Values estimated by a neural network for possibly hypothetical materials (not first-principles results)

Crystal & Theory & Remark & Effective work function (EWF) [eV] \\
\hline
Ti3Mo/HfO2 gate stack & ML-r²SCAN & a learned potential made the glass; this method failed a lab check & 3.59 \\
NiSi3/HfO2 gate stack, with 2 interfacial O atoms per nm² & ML-r²SCAN & a learned potential made the glass; this method failed a lab check & 3.87 \\
IrMn/HfO2 gate stack & ML-r²SCAN & a learned potential made the glass; this method failed a lab check & 4.48 \\
crystalline TiZrC2/HfSiO4 gate stack, with 4.5 interfacial O atoms per nm² & ML-r²SCAN & a learned potential made the glass; this method failed a lab check & 3.82 \\
TaNb/HfO2 gate stack & ML-r²SCAN & a learned potential made the glass; this method failed a lab check & 3.74 \\
crystalline Hf3V/HfSiO4 gate stack & ML-r²SCAN & a learned potential made the glass; this method failed a lab check & 3.92 \\
crystalline W3TiN4/Al2O3 gate stack, with 7 interfacial O atoms per nm² & ML-r²SCAN & a learned potential made the glass; this method failed a lab check & 5.68 \\
Nb3Al/SiO2 gate stack & ML-r²SCAN & a learned potential made the glass; this method failed a lab check & 3.98 \\
crystalline RuTa on amorphous Al2O3 with 7 O/nm² between them & ML-r²SCAN & a learned potential made the glass; this method failed a lab check & 4.71 \\
SiCo/SiO2 gate stack & ML-r²SCAN & a learned potential made the glass; this method failed a lab check & 4.41 \\
crystalline V3TaN4/ZrO2 gate stack, with 7 interfacial O atoms per nm² & ML-r²SCAN & a learned potential made the glass; this method failed a lab check & 5.16 \\
crystalline HfWN2/SiO2 gate stack & ML-r²SCAN & a learned potential made the glass; this method failed a lab check & 4.56 \\
CuTa/Al2O3 gate stack & ML-r²SCAN & a learned potential made the glass; this method failed a lab check & 3.98 \\
crystalline Mo3Mg on amorphous Al2O3 & ML-r²SCAN & a learned potential made the glass; this method failed a lab check & 4.01 \\
LaMo on amorphous Al2O3 with 7 O/nm² between them & ML-r²SCAN & a learned potential made the glass; this method failed a lab check & 3.08 \\
Zr on amorphous Al2O3 with 7 O/nm² between them & ML-r²SCAN & a learned potential made the glass; this method failed a lab check & 3.55 \\